Estimated by a model fitted to DFT

{"formula": "theta-Al2O3", "case": "nearest-neighbour configuration of Mg on the Al sublattice and In at a site normally held by Al", "xc": "ML-HSE06", "binding energy with pair and constituents neutral [eV]": 0.15}
{"formula": "monoclinic HfO2", "case": "Si_Hf-Ni_i pair", "xc": "surrogate HSE06", "pair binding energy (Si_Hf(0) + Ni_i(0) → Si_Hf–Ni_i(0)) [eV]": 1.39}